Calculated results with some random noise added

When a Cu interstitial (Cuᵢ) in m-hafnium(IV) oxide is calculated with approximate HSE, the (+/-) transition level above the valence band is 5.03 eV.
When N on O's site next to interstitial F in monoclinic ZrO2 (space group P21/c) is calculated with approximate HSE (remark: N_O–F_i(0) can rearrange into a lower defect; N_O–F_i can rearrange into a lower defect), the (0/2-) transition level above the valence band is 2.27 eV.